Estimates for ideal, clean interfaces

ML-predicted r2SCAN+rVV10 gives Fe₂B(211)/MgAg(110) a work per unit area to separate the interface into two free surfaces of 2.5 J m⁻².
ML-predicted r2SCAN+rVV10 gives LiI(100)/RbMnF₃(100) a work per unit area to separate the interface into two free surfaces of 0.6 J m⁻².
ML-predicted r2SCAN+rVV10 gives Zr₂Ni(110)/Sr₂NI(10-14) (remark: this method failed a lab check: work of separation) a work per unit area to separate the interface into two free surfaces of 1.5 J m⁻².
ML-predicted r2SCAN+rVV10 predicts that I4/mcm Zr2Ni(211) on P21/m Ir4Si5(001) has a work per unit area to separate the interface into two free surfaces of 4.3 J m⁻².
ML-predicted r2SCAN+rVV10 gives TaB₂(0001)/GdTaO₄(001) (remark: this method failed a lab check: work of separation) a work per unit area to separate the interface into two free surfaces of 2 J m⁻².
ML-predicted r2SCAN+rVV10 predicts that Fe₃Al(111)/MnTe(0001) (remark: this method failed a lab check: work of separation) has a work per unit area to separate the interface into two free surfaces of 1.6 J m⁻².
ML-predicted r2SCAN+rVV10 gives CoSn₂(110)/MoP₂(010) a work per unit area to separate the interface into two free surfaces of 2 J m⁻².
ML-predicted r2SCAN+rVV10 gives LaRh(010)/BaCu₂O₂(001) (remark: this method failed a lab check: work of separation) a work per unit area to separate the interface into two free surfaces of 2.2 J m⁻².
ML-predicted r2SCAN+rVV10 gives P213 RhSi(100) on P4/mmm NbIr(100) a work per unit area to separate the interface into two free surfaces of 4 J m⁻².
ML-predicted r2SCAN+rVV10 gives TmAu(111)/ScAlN₂(010) [wurtzite (10-10)] (remark: this method failed a lab check: work of separation) a work per unit area to separate the interface into two free surfaces of 2.2 J m⁻².
ML-predicted r2SCAN+rVV10 gives TiB(001)/BaBiO₃(111) (remark: this method failed a lab check: work of separation) a work per unit area to separate the interface into two free surfaces of 4.3 J m⁻².
ML-predicted r2SCAN+rVV10 gives ZrS(001)/AgIn₅Se₈(001) (remark: this method failed a lab check: work of separation) a work per unit area to separate the interface into two free surfaces of 0.4 J m⁻².
ML-predicted r2SCAN+rVV10 predicts that ScGe(111)/YOF(0001) (remark: this method failed a lab check: work of separation) has a work per unit area to separate the interface into two free surfaces of 0.7 J m⁻².
ML-predicted r2SCAN+rVV10 predicts that Cr(110)/V₂AlC(0001) has a work per unit area to separate the interface into two free surfaces of 4.9 J m⁻².
ML-predicted r2SCAN+rVV10 gives Hf₂Si(101)/In(101) a work per unit area to separate the interface into two free surfaces of 2.3 J m⁻².
ML-predicted r2SCAN+rVV10 predicts that P6/mmm TaB2(0001) on Fm-3m HfB12(111) has a work per unit area to separate the interface into two free surfaces of 7.8 J m⁻².
ML-predicted r2SCAN+rVV10 gives Au(111)/MgPdF₆(0001) (remark: this method failed a lab check: work of separation) a work per unit area to separate the interface into two free surfaces of 1 J m⁻².
ML-predicted r2SCAN+rVV10 gives P21/m MoTe2(001) on P-3m1 PtS2(0001) (remark: this method failed a lab check: work of separation) a work per unit area to separate the interface into two free surfaces of 0.3 J m⁻².
ML-predicted r2SCAN+rVV10 gives Ag(111)/GdSb(100) a work per unit area to separate the interface into two free surfaces of 1.5 J m⁻².
ML-predicted r2SCAN+rVV10 predicts that YZn(111)/YOF(0001) (remark: this method failed a lab check: work of separation) has a work per unit area to separate the interface into two free surfaces of 0.8 J m⁻².
ML-predicted r2SCAN+rVV10 gives Pm-3m SmRh(100) on Fm-3m TiN(100) a work per unit area to separate the interface into two free surfaces of 2.6 J m⁻².
ML-predicted r2SCAN+rVV10 predicts that ferroelectric orthorhombic HfO₂(100)/AlN(10-10) has a work per unit area to separate the interface into two free surfaces of 2.3 J m⁻².
ML-predicted r2SCAN+rVV10 predicts that RuAl(111)/PdSi(011) has a work per unit area to separate the interface into two free surfaces of 5.1 J m⁻².
ML-predicted r2SCAN+rVV10 predicts that SiC₂N₄(110)/CaF₂(110) has a work per unit area to separate the interface into two free surfaces of 0.4 J m⁻².
ML-predicted r2SCAN+rVV10 predicts that NiSi(001)/TaON(100) (remark: this method failed a lab check: work of separation) has a work per unit area to separate the interface into two free surfaces of 1.7 J m⁻².
ML-predicted r2SCAN+rVV10 predicts that VFeSb(110)/La₂O₂S(01-11) has a work per unit area to separate the interface into two free surfaces of 1.1 J m⁻².
ML-predicted r2SCAN+rVV10 predicts that ZrSi(010)/HgIn(10-14) has a work per unit area to separate the interface into two free surfaces of 1.5 J m⁻².
ML-predicted r2SCAN+rVV10 predicts that WC(10-10)/In(001) has a work per unit area to separate the interface into two free surfaces of 2.1 J m⁻².
ML-predicted r2SCAN+rVV10 gives ZrSiS(001)/Tb(10-10) a work per unit area to separate the interface into two free surfaces of 2.1 J m⁻².
ML-predicted r2SCAN+rVV10 predicts that WC(10-10)/La₂Si₂O₇(001) (remark: this method failed a lab check: work of separation) has a work per unit area to separate the interface into two free surfaces of 1.2 J m⁻².
ML-predicted r2SCAN+rVV10 gives BaNbO₃(100)/HfW₂(100) a work per unit area to separate the interface into two free surfaces of 2.9 J m⁻².
ML-predicted r2SCAN+rVV10 predicts that R32 Ni3S2(01-12) on F-43m NbFeSb(110) (remark: this method failed a lab check: work of separation) has a work per unit area to separate the interface into two free surfaces of 2.6 J m⁻².